crystal	space group	functional	result
Ti4Mn4Ga3Ge3Ir2	#156	ML-DFT-r2SCAN	bare plasma frequency ωpl 1.6 eV
La4PtSb2	#122	ML-r2SCAN+rVV10	bare plasma frequency ωpl 1.4 eV
ErTl3	#221	ML-DFT-r2SCAN	bare plasma frequency ωpl 6.8 eV
FeIr4Si	#164	ML-DFT-r2SCAN	bare plasma frequency ωpl 5.2 eV
Ba4Ca4Zn5Pt	#2	ML-DFT-r2SCAN	bare plasma frequency ωpl 2.0 eV
ScRe4Ge2	P42/mnm	ML-DFT-r2SCAN	bare plasma frequency ωpl 3.2 eV
CoRh5Ir6	#71	ML-DFT-r2SCAN	bare plasma frequency ωpl 4.8 eV
Cr2RuB6	#191	ML-r2SCAN+rVV10, from the Fermi surface	average unscreened plasma frequency 3.4 eV
K5Pb2S5	#12	ML-r2SCAN+rVV10	bare plasma frequency ωpl 1.0 eV
CrPt6Au	#123	ML-DFT-r2SCAN	bare plasma frequency ωpl 4.8 eV
SrYb2NiB9Ru2	#123	ML-DFT-r2SCAN	bare plasma frequency ωpl 1.9 eV
YMg8Cu4	#139	ML-DFT-r2SCAN	bare plasma frequency ωpl 4.6 eV
SrNiRhB2N	#119	ML-DFT-r2SCAN	bare plasma frequency ωpl 3.1 eV
Y3GaCu2P4Ir2Ru2	#119	ML-DFT-r2SCAN	bare plasma frequency ωpl 3.5 eV
ZrAlPd6	#123	ML-DFT-r2SCAN	bare plasma frequency ωpl 3.6 eV
Zr2PdCu3Al2	P3m1	ML-DFT-r2SCAN	bare plasma frequency ωpl 3.2 eV
Cs3Hf2Sc3Te2Pd3S9	#187	ML-r2SCAN+rVV10	bare plasma frequency ωpl 2.0 eV
Zr6Co5Au	#65	ML-DFT-r2SCAN	bare plasma frequency ωpl 3.6 eV
Hf3Al3V21Pd14Ru15Rh	#65	ML-DFT-r2SCAN	bare plasma frequency ωpl 2.5 eV
PaAu2Si2	I4/mmm	ML-DFT-r2SCAN	bare plasma frequency ωpl 3.4 eV
Ti3Co2Ni	I4132	ML-DFT-r2SCAN	bare plasma frequency ωpl 2.4 eV
Tb2GaSi	#191	ML-DFT-r2SCAN	r2SCAN plasma frequency 3.1 eV
In2CuSi3Ir10Pt5	#187	ML-DFT-r2SCAN	r2SCAN plasma frequency 3.7 eV
Nb2Mn3Mo	#12	ML-DFT-r2SCAN	bare plasma frequency ωpl 2.1 eV